Calculated results with some random noise added

polar orthorhombic HfO2 in No. 29, N–Y defect pair (N_{O}–Y_{Hf}); approximate HSE06 hybrid DFT; E_bind (positive if bound) for (N_{O}–Y_{Hf})′′ formed from N_{O}′ + Y_{Hf}′ -0.19 eV